These calculated values have been blurred a little, so none is exact

Compound & Case & Theory & Remark & Energy released by the reaction In_Hf(0) + Y_Hf(0) → In_Hf–Y_Hf(0) [eV] \\
\hline
m-HfO2 & Y on the Hf sublattice adjacent to In substituting for Hf & approximate HSE06 & the host may rearrange around In_Hf–Y_Hf(0) & 1.2 \\